Surrogate-model predictions

Q: What does surrogate HSE06 give for boron substituting for hafnium next to a Na_i interstitial in HfO2 [Pca21] (remark: shallow levels aren't counted)?
A: The position of the 0/-1 level above the VBM is 5.17 eV.

Q: What does ML-HSE06 give for As substituting for C next to the O_Si substitutional defect in 4H-SiC (remark: shallow levels aren't counted)?
A: The (0/-1) level measured from the valence band maximum is 2.45 eV.

Task: estimate the estimated HSE06 result for tantalum substituting for zirconium next to a carbon atom at an interstitial site in monoclinic ZrO2.
Answer: reaction energy gain for Ta_Zr(0) + C_i(-2) → Ta_Zr–C_i(-2) 0.55 eV

Q: What does surrogate HSE06 give for Ag on the Si sublattice in the first coordination shell of N substituting for Si in silicon (remark: shallow levels aren't counted)?
A: The CBM-referenced depth of ε(+1/0) is 0.95 eV.